Q: What does ML-r²SCAN give for SrBaTe₂O₈ (P6̄)?
A: The shear elastic modulus is 34.9 GPa.

Task: estimate the ML-r²SCAN result for KPo₂As₃O₁₂ (C2/c).
Answer: shear elastic modulus 30.1 GPa